Estimated by a model fitted to DFT

{"compound": "monoclinic HfO2", "system": "1NN complex of substitutional P on the O site with the Sc_Hf substitutional defect", "method": "surrogate HSE06", "binding energy for E_F pinned at mid-gap [eV]": -0.16}
{"compound": "α-Al2O3", "system": "C on O's site next to interstitial O", "method": "ML-HSE06", "binding energy (positive if they attract) (C_O(-1) + O_i(-1) → C_O–O_i(-2)) [eV]": 1.51}
{"compound": "wurtzite GaN", "system": "Li on Ga's site next to interstitial Ga", "method": "ML-HSE06", "binding energy of the +1 complex [eV]": 5.58}
{"compound": "diamond cubic Si", "space_group": "Fd-3m", "system": "nearest-neighbour pair of substitutional Al on the Si site and an extra Mn atom between lattice sites", "method": "ML-HSE06", "neutral-state association energy [eV]": 1.69}
{"compound": "wurtzite AlN", "system": "single Se atom replacing N paired with Be on the Al sublattice at nearest-neighbour distance", "method": "ML-estimated HSE06", "association energy for Be_Al(0) + Se_N(+1) + h⁺ → Be_Al–Se_N(+2) [eV]": 1.92}
{"compound": "4H-SiC", "system": "Be on Si's site next to Cr on C's site", "method": "ML-HSE06", "fixed-charge binding energy (q = -2) [eV]": 1.12}
{"compound": "Hf0.5Zr0.5O2 in hafnia's polar orthorhombic form, with Hf and Zr in alternate (001) planes", "system": "interstitial Fe beside a Mg atom occupying a Hf site", "method": "ML-HSE06", "binding energy (positive if they attract) (Mg_Hf(-2) + Fe_i(-2) → Mg_Hf–Fe_i(-4)) [eV]": -0.13}
{"compound": "germanium", "system": "As on Ge's site next to Ti on Ge's site", "method": "ML-predicted HSE06", "binding energy (positive if they attract) (between neutral defects) [eV]": 0.22}
{"compound": "h-BN", "system": "Ca at a site normally held by B directly beside the Cl_N substitutional defect", "method": "surrogate HSE06", "binding energy of the complex formed via Ca_B(0) + Cl_N(+2) → Ca_B–Cl_N(+2) [eV]": 2.12}
{"compound": "zinc-blende GaAs", "system": "one Cl atom in an interstitial position and substitutional N on the As site side by side", "method": "estimated HSE06", "energy released by the reaction N_As(0) + Cl_i(+1) → N_As–Cl_i(+1) [eV]": 0.79}
{"compound": "rhombohedral LaAlO3", "system": "Ta replacing an Al atom paired with a missing La atom", "method": "ML-estimated HSE06", "pair binding energy (Ta_Al(+2) + v_La(-1) → Ta_Al–v_La(+1)) [eV]": 0.73}
{"compound": "α-quartz SiO2", "system": "K_i defect paired with As substituting for Si at nearest-neighbour distance", "method": "ML-HSE06", "binding energy for E_F pinned at the valence band's top [eV]": -1.13}